# A fitted model's guesses for known or invented materials (not calculations)

Formula, Space group, Method, Remark, Maximum zone-center phonon frequency (no LO-TO splitting) [1/cm]
MnNb2Cr2PtO12, P312, ML-r2SCAN, without LO-TO splitting, 768